Estimated by a model fitted to DFT

surrogate r2SCAN+rVV10 run on BaO(100) (Fm-3m)/LaCuOS(101) (P4/nmm) interface finished: interface separation energy = 1 J/m^2
surrogate r2SCAN+rVV10 run on RbLuS2(0001) (R-3m)/InSe(0001) (R3m) interface finished: interface separation energy = 0.2 J/m^2
surrogate r2SCAN+rVV10 run on TaGe2(0001) (P6_222)/TiSb2(110) (I4/mcm) interface finished: interface separation energy = 2.2 J/m^2
surrogate r2SCAN+rVV10 run on Fe(110) (Im-3m)/BaCu2S2(100) (Pnma) interface (remark: this method failed a lab check: work of separation) finished: interface separation energy = 2.4 J/m^2
surrogate r2SCAN+rVV10 run on YSi2(11-20) (P6/mmm)/BaS3(001) (P-42_1m) interface (remark: this method failed a lab check: work of separation) finished: interface separation energy = 1 J/m^2
surrogate r2SCAN+rVV10 run on Pm-3m LaZn(110) on P4/mbm Nb3Si2(100) finished: interface separation energy = 2.8 J/m^2
surrogate r2SCAN+rVV10 run on CoPt(100) (P4/mmm)/TiO2(112) (I4_1/amd) interface (remark: this method failed a lab check: work of separation) finished: interface separation energy = 1.2 J/m^2
surrogate r2SCAN+rVV10 run on Fm-3m Al(110) on F-43m AlAs(111)A (remark: this method failed a lab check: work of separation) finished: interface separation energy = 1.3 J/m^2
surrogate r2SCAN+rVV10 run on InSe(0001) (P-6m2)/RbHoS2(0001) (R-3m) interface finished: interface separation energy = 0.2 J/m^2
surrogate r2SCAN+rVV10 run on Hf2Ge(101) (I4/mcm)/Er2O2Se(0001) (P-3m1) interface (remark: this method failed a lab check: work of separation) finished: interface separation energy = 1.8 J/m^2
surrogate r2SCAN+rVV10 run on Al(100) (Fm-3m)/NaRhO2(10-14) (R-3m) interface (remark: this method failed a lab check: work of separation) finished: interface separation energy = 2.2 J/m^2
surrogate r2SCAN+rVV10 run on Tl(0001)/rhombohedral trifluoride-type AlF3(11−20) (remark: this method failed a lab check: a work of adhesion's change between two substrates) finished: work of interfacial separation per unit area = 0.3 J/m^2
surrogate r2SCAN+rVV10 run on Sr(001)/wurtzite-type ZnO(10−10) (remark: this method failed a lab check: a work of adhesion's change between two substrates) finished: work of interfacial separation per unit area = 1.4 J/m^2
surrogate r2SCAN+rVV10 run on IrO2(100) (P4_2/mnm)/LaRu2(110) (Fd-3m) interface finished: interface separation energy = 4.4 J/m^2
surrogate r2SCAN+rVV10 run on Ta(111) (Im-3m)/Sr(10-11) (P6_3/mmc) interface finished: interface separation energy = 2 J/m^2
surrogate r2SCAN+rVV10 run on Pt2B(0001) (P6_3/mmc)/ZnSiN2(120) (Pna2_1) interface (remark: this method failed a lab check: work of separation) finished: interface separation energy = 2.8 J/m^2
surrogate r2SCAN+rVV10 run on Al(001)/B-terminated CuAl2-type W2B(001) (remark: this method has passed no lab check, and failed one on pairs that react) finished: work of interfacial separation per unit area = 3.1 J/m^2
surrogate r2SCAN+rVV10 run on SrMoO4(001) (I4_1/a)/TbN(100) (Fm-3m) interface finished: interface separation energy = 0.9 J/m^2
surrogate r2SCAN+rVV10 run on TaS3(10-2) (P2_1/m)/SrNiF6(11-20) (R-3m) interface (remark: this method failed a lab check: work of separation) finished: interface separation energy = 0.5 J/m^2
surrogate r2SCAN+rVV10 run on Ta2C(0001) (P-3m1)/Pt(111) (Fm-3m) interface finished: interface separation energy = 6.3 J/m^2
surrogate r2SCAN+rVV10 run on Fm-3m Ag(110) on Fm-3m CaS(100) (remark: this method failed a lab check: work of separation) finished: interface separation energy = 1 J/m^2
surrogate r2SCAN+rVV10 run on Hf3Si2(100) (P4/mbm)/YSi2(10-11) (P6/mmm) interface finished: interface separation energy = 2.7 J/m^2
surrogate r2SCAN+rVV10 run on FeNi3(111) (Pm-3m)/GaSb(111)A (F-43m) interface (remark: this method failed a lab check: work of separation) finished: interface separation energy = 2.3 J/m^2
surrogate r2SCAN+rVV10 run on VNi3(112) (I4/mmm)/HfB2(10-11) (P6/mmm) interface finished: interface separation energy = 4.8 J/m^2